compound & space group & method & predicted energy band gap [eV] \\
\hline
Br6Cl4HIK12 & Cc & ML-r2SCAN+rVV10 & 4.21 \\